Machine-learning estimates, not calculations

1. CuZn(110) on N-ended Ti3AlN(111) (antiperovskite structure): ML-r2SCAN+rVV10 (remark: this method has passed no lab check, and failed one on pairs that react) work of separation 2.3 J/m²
2. NiS(02-21) (R3m) covered by TiAl(101) (P4/mmm): ML-r2SCAN+rVV10 work of separation 3.18 J/m²
3. BiScO<sub>3</sub>(010) (Cc) covered by TiS<sub>3</sub>(10-1) (P2<sub>1</sub>/m): ML-r2SCAN+rVV10 work of separation 0.59 J/m²
4. Fm-3m CoSi2(110) on P63/mmc LiO(11-20): ML-r2SCAN+rVV10 (remark: this method failed a lab check: work of separation) work of separation 3.97 J/m²
5. Pm-3m ZrRu(100) on Fm-3m BaO(100): ML-r2SCAN+rVV10 (remark: this method failed a lab check: work of separation) work of separation 1.31 J/m²
6. Pt(100) (Fm-3m) covered by YIr<sub>2</sub>(111) (Fd-3m): ML-r2SCAN+rVV10 work of separation 4.94 J/m²
7. Al<sub>2</sub>O<sub>3</sub>(100) (C2/m) covered by W(100) (Im-3m): ML-r2SCAN+rVV10 (remark: this method failed a lab check: work of separation) work of separation 1.29 J/m²
8. Pc Ag2ZnSiO4(010) on P42/mnm ZnF2(101): ML-r2SCAN+rVV10 work of separation 0.84 J/m²
9. W<sub>2</sub>B(001) (I4/mcm) covered by RuO<sub>2</sub>(101) (P4<sub>2</sub>/mnm): ML-r2SCAN+rVV10 work of separation 5 J/m²
10. SrCaGe(001) (Pnma) covered by KPrO<sub>2</sub>(10-14) (R-3m): ML-r2SCAN+rVV10 work of separation 0.5 J/m²
11. monazite-structured LaPO<sub>4</sub>(001)–Ga(010) interface: ML-r2SCAN+rVV10 (remark: this method failed a lab check: a work of adhesion's change between two substrates) work of separation 0.6 J/m²
12. P21/c MoO2(010) on P6422 TaSi2(0001): ML-r2SCAN+rVV10 work of separation 2.18 J/m²